Properties predicted by machine learning for materials that may not exist (not simulated directly)

Compound, Method, Remark, E_form [eV atom⁻¹]
amorphous Ti55Si37Sr8 oxynitride with 8% N, ML-r2SCAN, a learned potential made the glass, -2.84
a-GaGeTe (atomic ratio Ga:Ge:Te = 16:24:60), ML-r²SCAN+D3, a learned potential made the glass, -0.07
"a-Si–Al–Ta–Sr–O (19.2 at.% Si, 5.6 at.% Al, 5.6 at.% Ta, 4.5 at.% Sr and 65.2 at.% O)", ML-r2SCAN, a learned potential made the glass, -3.02
a-GeSbTeSe (atomic ratio Ge:Sb:Te:Se = 17:17:31:35), ML-r²SCAN+D3, a learned potential made the glass, -0.08
"melt-quenched amorphous Si–Sb–Te (5 at.% Si, 7 at.% Sb and 88 at.% Te)", ML-r²SCAN+D3, a learned potential made the glass, 0.09
"a-Al–Si–Sr–O (18 at.% Al, 16.1 at.% Si, 3.4 at.% Sr and 62.5 at.% O)", ML-r2SCAN, a learned potential made the glass, -3.07
a-AsSbSeS (atomic ratio As:Sb:Se:S = 29:32:24:15), ML-r²SCAN+D3, a learned potential made the glass, -0.06
"a-Si–Al–O–N (19.8 at.% Si, 18.3 at.% Al, 51.3 at.% O and 10.5 at.% N)", ML-r2SCAN, a learned potential made the glass, -2.64
"a-Ta–Si–Al–O (12.5 at.% Ta, 11.1 at.% Si, 9.2 at.% Al and 67.2 at.% O)", ML-r2SCAN, a learned potential made the glass, -2.97
amorphous Si19Se73Te8, ML-r²SCAN+D3, a learned potential made the glass, -0.18
amorphous Ge34As66, ML-r²SCAN+D3, a learned potential made the glass, -0.04
a-GeSbS (atomic ratio Ge:Sb:S = 9:17:74), ML-r²SCAN+D3, a learned potential made the glass, -0.11
"a-Mg–Al–Ta–Si–O (19.1 at.% Mg, 15.8 at.% Al, 4.6 at.% Ta, 2.1 at.% Si and 58.4 at.% O)", ML-r2SCAN, a learned potential made the glass, -3.00
a-GaGeSe (atomic ratio Ga:Ge:Se = 21:50:29), ML-r²SCAN+D3, a learned potential made the glass, -0.22
a-SiAsSb (atomic ratio Si:As:Sb = 82:6:12), ML-r²SCAN+D3, a learned potential made the glass, -0.30
"a-Ga–Sc–O–N (37.3 at.% Ga, 6.1 at.% Sc, 39.6 at.% O and 17 at.% N)", ML-r2SCAN, a learned potential made the glass, -1.90
"a-Si–Al–Y–O–N (23.5 at.% Si, 13.5 at.% Al, 1.5 at.% Y, 44.8 at.% O and 16.6 at.% N)", ML-r2SCAN, a learned potential made the glass, -2.44
"a-La–Si–O–N (26.6 at.% La, 13.7 at.% Si, 44.1 at.% O and 15.5 at.% N)", ML-r2SCAN, a learned potential made the glass, -2.89
"a-Al–Si–Ta–O (16.6 at.% Al, 9.4 at.% Si, 8.7 at.% Ta and 65.3 at.% O)", ML-r2SCAN, a learned potential made the glass, -3.00
amorphous As18Ga17Ta20Te37Se8, ML-r²SCAN+D3, a learned potential made the glass, -0.42
"a-Al–Si–O–N (29.9 at.% Al, 11.1 at.% Si, 43.1 at.% O and 15.9 at.% N)", ML-r2SCAN, a learned potential made the glass, -2.50
amorphous GaTaAs alloy (atomic ratio Ga:Ta:As = 66:13:21), ML-r²SCAN+D3, a learned potential made the glass, -0.74
"a-Si–Ta–Y–O–N (25 at.% Si, 8.3 at.% Ta, 2.9 at.% Y, 40.8 at.% O and 22.9 at.% N)", ML-r2SCAN, a learned potential made the glass, -2.21
"a-Ti–Si–Sc–O–N (18.9 at.% Ti, 9.3 at.% Si, 8.9 at.% Sc, 49.8 at.% O and 13.2 at.% N)", ML-r2SCAN, a learned potential made the glass, -2.66
a-AsSbSe (atomic ratio As:Sb:Se = 57:12:31), ML-r²SCAN+D3, a learned potential made the glass, 0.04
"a-Si–Al–Y–O (17.5 at.% Si, 16.1 at.% Al, 2.9 at.% Y and 63.5 at.% O)", ML-r2SCAN, a learned potential made the glass, -3.07
"a-Si–La–Sr–O–N (29 at.% Si, 8.5 at.% La, 1.2 at.% Sr, 40.5 at.% O and 20.9 at.% N)", ML-r2SCAN, a learned potential made the glass, -2.42
amorphous As21Si19Te49Se11, ML-r²SCAN+D3, a learned potential made the glass, 0.01
"a-La–Sc–Si–Ta–O (13.6 at.% La, 10.3 at.% Sc, 9.2 at.% Si, 3.7 at.% Ta and 63.3 at.% O)", ML-r2SCAN, a learned potential made the glass, -3.46
amorphous Sr67Si33 oxide, ML-r2SCAN, a learned potential made the glass, -3.16
a-GaAsTe (atomic ratio Ga:As:Te = 9:35:56), ML-r²SCAN+D3, a learned potential made the glass, 0.03
"a-Te–Sc–Mg–O (25.5 at.% Te, 7.4 at.% Sc, 2.5 at.% Mg and 64.6 at.% O)", ML-r2SCAN, a learned potential made the glass, -1.87